Crystal & Symmetry & System & Method & Remark & Result \\
\hline
Y5C3P & No. 146 & - & ML-HSE & - & estimated bandgap energy 0.80 eV \\
HoSc3Mg12 & No. 123 & - & ML-r²SCAN & - & ΔHf -0.04 eV per atom \\
Ga3SbO3 & No. 217 & Se_Sb defect & ML-r2SCAN with HSE06 band edges & further charges may be stable & (0/1+) charge transition level above the VBM 1.27 eV \\
Mn7CdPt16 & No. 12 & - & ML-r²SCAN & - & direction-averaged coefficient of linear thermal expansion (CLTE) at 300 K 10.4 ppm/°C \\
PbLu15W7TcO48 & No. 1 & - & ML-r²SCAN & without LO-TO splitting & top zone-centre optical mode 881 cm^-1 \\
HfZrO & P21/c & (001) surface & an ML model of the study of adsorption in HSE06 (starting from r2SCAN's structures) & - & adsorption energy E_ads of H at the HSE06 level -1.05 eV \\
Sr7W4O19 & No. 12 & N_O defect & an ML model of the study of a defect (r2SCAN, against HSE06's band edges) & further charges may be stable & defect formation energy (DFE) with EF at the center of the band gap, under defect-favoring growth conditions 1.66 eV \\
SrSi on α-Ga2O3(0001) & - & - & ML-r²SCAN & - & interfacial energy -3.77 J m⁻² \\
Zn0.5Hg0.5Te/Al0.5In0.5Sb heterojunction, (110) orientation, at the in-plane lattice constant of CdTe & - & - & ML-HSE06 + spin-orbit coupling & this method failed a lab check & Ev(Hg0.5Zn0.5Te) - Ev(In0.5Al0.5Sb) -0.21 eV \\
bilayer CuSbP2Se6 & - & - & ML-r2SCAN+rVV10 & this method failed a lab check & work of separation 0.277 J m⁻² \\
Na2Ge3P3 & C2/m & Pt on Na's site & ML-HSE & further charges may be stable & (1-/0) charge transition level above the VBM 0.85 eV \\
CaBeAlCN & No. 156 & - & ML-r2SCAN+rVV10 & - & static dielectric constant κ 15.5 \\
Zr2Cu2Sn3 & Cmcm & - & ML-r²SCAN & - & plasma frequency 2.58 eV \\
α-W & - & dilute-limit Pd incorporation & ML-r²SCAN & - & dissolution energy from the elemental solute 1.48 eV \\
β-Al0.5In0.25Ga1.25O3/β-Ga1.25Al0.75O3 heterojunction, (010) orientation, at the in-plane lattice constant of β-Al0.5Ga1.5O3 & - & - & an ML model of a dielectric-dependent hybrid + spin-orbit coupling & this method failed a lab check & Ec(β-Al0.75Ga1.25O3) - Ec(β-Al0.5In0.25Ga1.25O3) 0.60 eV \\
FeAs4 & No. 20 & Se_As defect, optimal growth conditions for forming the defect & ML-r2SCAN with HSE06 band edges & further charges may be stable & E_form (EF at midgap) 0.61 eV \\